Machine-learning estimates, not calculations

1. aluminum diboride (10-11)/LaMg3(110) junction: surrogate r2SCAN+rVV10 work of separation 2.27 J/m2
2. calcium iodide (0001)/CaGe2O5(010) junction: surrogate r2SCAN+rVV10 work of separation 0.18 J/m2
3. magnesium(0001)/monoclinic molybdenum dioxide (10-1) junction: surrogate r2SCAN+rVV10 work of separation 2.22 J/m2
4. indium nitride (0001)A/cubic zirconia(111) junction: surrogate r2SCAN+rVV10 work of separation 1.81 J/m2
5. hafnium nitride (100)/indium niobate (010) junction: surrogate r2SCAN+rVV10 (remark: this method failed a lab check: work of separation) work of separation 2.58 J/m2
6. P63/mmc YCuO2(11-22) on R-3m CuGaO2(01-12): surrogate r2SCAN+rVV10 work of separation 1.17 J/m2
7. Cmcm NiB(111) on Fm-3m GeTe(100): surrogate r2SCAN+rVV10 (remark: this method failed a lab check: work of separation) work of separation 1.02 J/m2
8. P6/mmm YCu5(11-21) on P63/mmc Dy(10-11): surrogate r2SCAN+rVV10 work of separation 2.74 J/m2
9. Al(001) on TaN-ended TaN(11−21) (ε-TaN structure): surrogate r2SCAN+rVV10 (remark: this method has passed no lab check, and failed one on pairs that react) work of separation 2.49 J/m2
10. Fm-3m Co2MnSi(111) on F-43m InSb(100): surrogate r2SCAN+rVV10 (remark: this method failed a lab check: work of separation) work of separation 2.63 J/m2
11. yttrium phosphate (100)/sodium yttrium sulfide (0001) junction: surrogate r2SCAN+rVV10 work of separation 0.41 J/m2
12. I4/mmm Mn2Au(001) on Pm-3m ZrRh3(110): surrogate r2SCAN+rVV10 work of separation 4.26 J/m2
13. nickel(111)/niobium pentoxide (100) junction: surrogate r2SCAN+rVV10 (remark: this method failed a lab check: work of separation) work of separation 1.31 J/m2
14. nickel carbide (11-23)/tetragonal hafnium oxide (001) junction: surrogate r2SCAN+rVV10 (remark: this method failed a lab check: work of separation) work of separation 1.53 J/m2
15. Pnma NiGe(001) on P63/mcm Ta5N6(10-10): surrogate r2SCAN+rVV10 work of separation 2.96 J/m2
16. potassium hexafluorosilicate (110)/trigonal silicon nitride (10-10) junction: surrogate r2SCAN+rVV10 work of separation 1.15 J/m2
17. niobium phosphide (101)/YPt3(110) junction: surrogate r2SCAN+rVV10 work of separation 4.01 J/m2
18. TbHg(110)/SrSn2As2(0001) junction: surrogate r2SCAN+rVV10 work of separation 1.15 J/m2
19. PtCoO2(01-12)/Zr3Te(101) junction: surrogate r2SCAN+rVV10 work of separation 3.24 J/m2
20. tin(110)/ditungsten boride (211) junction: surrogate r2SCAN+rVV10 work of separation 2.79 J/m2
21. Pt2Ge3(100)/SrAg5(10-10) junction: surrogate r2SCAN+rVV10 work of separation 1.97 J/m2
22. Bi2Al4O9(010)/tin dioxide (100) junction: surrogate r2SCAN+rVV10 work of separation 0.56 J/m2
23. copper niobium sulfide (110)/zinc silicon nitride (010) junction: surrogate r2SCAN+rVV10 work of separation 0.85 J/m2
24. Ti3O(0001)/praseodymium nitride (100) junction: surrogate r2SCAN+rVV10 (remark: this method failed a lab check: work of separation) work of separation 2.7 J/m2
25. TbMg(111)/samarium(0001) junction: surrogate r2SCAN+rVV10 work of separation 1.57 J/m2
26. hafnium monosilicide (001)/Zr3AlN(001) junction: surrogate r2SCAN+rVV10 work of separation 2.82 J/m2
27. MgCu2(111)/tetrapalladium sulfide (100) junction: surrogate r2SCAN+rVV10 work of separation 3.63 J/m2
28. Ir(001) on PbF2(111) (fluorite structure): surrogate r2SCAN+rVV10 (remark: this method failed a lab check: a work of adhesion's change between two substrates) work of separation 1.03 J/m2
29. lanthanum monoselenide (100)/niobium monoxide (100) junction: surrogate r2SCAN+rVV10 work of separation 2.29 J/m2
30. ditantalum boride (101)/LaCuO3(01-12) junction: surrogate r2SCAN+rVV10 work of separation 6.76 J/m2
31. Im-3m Nb(111) on R-3c GaF3(0001): surrogate r2SCAN+rVV10 (remark: this method failed a lab check: work of separation) work of separation 3.04 J/m2
32. cubic carbon(111)/bismuth trifluoride (010) junction: surrogate r2SCAN+rVV10 work of separation 0.91 J/m2